Rough figures, taken from calculations and perturbed at random

At the approximate HSE06 hybrid DFT level, the (F_i + Cl_C) complex in 4H-carborundum shows an Eb ((Cl_C-F_i)⁰ from Cl_C⁺ + F_i⁻, isolated defects minus complex) of 1.26 eV. At the approximate HSE06 hybrid DFT level, the (Ta_Hf + Ca_Hf) complex in monoclinic hafnium dioxide shows an Eb ((Ca_Hf-Ta_Hf)³⁻ from Ca_Hf²⁻ + Ta_Hf⁻, isolated defects minus complex) of -0.39 eV. At the approximate HSE06 hybrid DFT level, the (Sc_Hf + C_O) complex in ordered Hf0.5Zr0.5O2 (space group Pc) (an ordered alloy) shows an Eb ((C_O-Sc_Hf)²⁺ from C_O³⁺ + Sc_Hf⁻, isolated defects minus complex) of 0.91 eV. According to approximate HSE06 hybrid DFT, Si on La's site next to interstitial H in hexagonal La2O3 (space group P-3m1) has an Eb ((Si_La-H_i)²⁺ from Si_La⁺ + H_i⁺, isolated defects minus complex) of 0.78 eV. According to approximate HSE06 hybrid DFT, the (O_i + H_i) complex in beta-trisilicon tetranitride (space group P6_3/m) (remark: the host may rearrange around O_i(-2)) has an Eb (EF at the CBM, isolated defects minus complex) of -0.19 eV. According to approximate HSE06 hybrid DFT, the (Si_Ga + Mn_Ga) complex in wurtzite gallium(III) nitride (space group P6_3mc) has an Eb (neutral defects, isolated defects minus complex) of 2.32 eV. According to approximate HSE06 hybrid DFT, Hf on Ge's site next to N on O's site in α-quartz GeO2 (space group P3121) has an Eb ((Hf_Ge-N_O)⁺ from Hf_Ge⁰ + N_O⁺, isolated defects minus complex) of 0.3 eV. At the approximate HSE06 hybrid DFT level, the (Mg_Si + Mg_Si) complex in low quartz (silicon dioxide) (remark: Mg_Si–Mg_Si(-3) may not be converged; Mg_Si–Mg_Si can rearrange into a lower defect) shows an Eb ((Mg_Si-Mg_Si)³⁻ from Mg_Si²⁻ + Mg_Si⁻, isolated defects minus complex) of -0.39 eV. According to approximate HSE06 hybrid DFT, the (V_O + F_O) complex in alpha-aluminium oxide has an Eb ((F_O-V_O)⁺ from F_O⁺ + V_O⁰, isolated defects minus complex) of 0.65 eV. At the approximate HSE06 hybrid DFT level, B on Si's site next to Bi on Si's site in diamond cubic Si (space group Fd-3m) shows an Eb ((B_Si-Bi_Si)⁰ from B_Si⁻ + Bi_Si⁺, isolated defects minus complex) of 0.84 eV. According to approximate HSE06 hybrid DFT, the (O_i + O_i) complex in bixbyite indium sesquioxide has an Eb ((O_i-O_i)²⁺ from O_i⁺ + O_i⁺, isolated defects minus complex) of -0.41 eV. According to approximate HSE06 hybrid DFT, the (V_O + Hf_Al) complex in rhombohedral lanthanum aluminum oxide (space group R-3c) has an Eb ((Hf_Al-V_O)⁰ from Hf_Al⁺ + V_O⁰ + e⁻, isolated defects minus complex) of 0.38 eV. At the approximate HSE06 hybrid DFT level, the (N_O + Cl_O) complex in monoclinic gallia shows an Eb ((Cl_O-N_O)⁺ from Cl_O⁺ + N_O⁰, isolated defects minus complex) of -0.15 eV.